Machine-learning estimates, not calculations

ML-HSE06 predicts that the Ca_Zr-Zn_Zr complex in monoclinic ZrO2 has a neutral-state association energy of 1.14 eV. surrogate HSE06 predicts that the As_Hf-Si_Hf complex in monoclinic HfO2 has a binding energy in the neutral charge state of 0.53 eV. ML-estimated HSE06 gives K on Si's site next to vanadium (V, which isn't a vacancy) on Si's site in 4H-SiC (space group P63mc) (remark: shallow levels aren't counted) a trap level Et − Ev (+/0) of 0.59 eV. ML-estimated HSE06 predicts that the first-neighbour pair formed by the Hf-on-Ga substitution and the Mg_Ga substitutional defect in wurtzite GaN has a binding energy of the 0 complex of 0.54 eV. ML-estimated HSE06 hybrid DFT gives Be on Al's site next to interstitial vanadium (V, which isn't a vacancy) in wurtzite AlN (space group P63mc) an Eb (energy cost of separating the pair) for Be(Al)[-] + vanadium(i)[0] ⇌ (Be(Al)–vanadium(i))[-] of 0.65 eV. estimated HSE06 predicts that the nearest-neighbour pair of substitutional Pd on the Si site and As at a site normally held by Si in diamond cubic Si (space group Fd-3m) (remark: shallow levels aren't counted) has a thermodynamic charge transition level (0/-1) from the valence band of 1.02 eV. ML-HSE06 gives a vacancy on the O site paired with a Cr interstitial in bixbyite In2O3 (remark: shallow levels aren't counted) a transition level above valence band (+3/+2) of 1.48 eV. estimated HSE06 predicts that the Li_C-Sb_C complex in C (space group Fd-3m) (remark: shallow levels aren't counted) has a -1/-2 level relative to the VBM of 4.29 eV.